Machine-learning estimates, not calculations

crystal; method; remark; work of interfacial separation [J/m2]
R-3 Pd20Te7(01-12) on P-6m2 WC(10-11); estimated r2SCAN+rVV10; -; 3.3
R-3c LaCuO3(01-12) on Cmc21 Bi2GeO5(110); estimated r2SCAN+rVV10; this method failed a lab check: work of separation; 1.1
P4/mmm FeNi(100) on P42/mnm TaO2(100); estimated r2SCAN+rVV10; -; 1.9
MgPd(100) [Pm-3m]/gallium(III) sulfide (010) [Cc] interface; estimated r2SCAN+rVV10; this method failed a lab check: work of separation; 1.3
P-421c Pd4S(110) on Fm-3m Rh(100); estimated r2SCAN+rVV10; -; 3.7
P6/mmm YB2(11-20) on P21/m ZrTe3(001); estimated r2SCAN+rVV10; -; 1.9
Pm-3m VTc(100) on I4/mmm In(101); estimated r2SCAN+rVV10; -; 3.2
Zr2InN(0001) [P6_3/mmc]/strontium indate (100) [Pnma] interface; estimated r2SCAN+rVV10; this method failed a lab check: work of separation; 4.3
Ti6O(10-10) [P-31c]/tantalum diboride (0001) [P6/mmm] interface; estimated r2SCAN+rVV10; -; 6.8
Pm-3m LuPd(100) on Pm-3m ScAl3(111); estimated r2SCAN+rVV10; -; 2.9
hafnium dihydride (101) [I4/mmm]/niobium phosphide (001) [I4_1md] interface; estimated r2SCAN+rVV10; -; 3.2
Fm-3m Cu(110) on Pca21 ZrO2(110); estimated r2SCAN+rVV10; this method failed a lab check: work of separation; 1.9
Pm-3m HoTl(100) on Pm-3m LaPb3(100); estimated r2SCAN+rVV10; -; 2
ZrMo2(110) [Fd-3m]/bismuth(01-12) [R-3m] interface; estimated r2SCAN+rVV10; -; 3
copper tungsten sulfide (001) [I-42m]/rubidium iodide (100) [Fm-3m] interface; estimated r2SCAN+rVV10; -; 0.2
niobium(110) [Im-3m]/cobalt digermanide (111) [Cmce] interface; estimated r2SCAN+rVV10; -; 4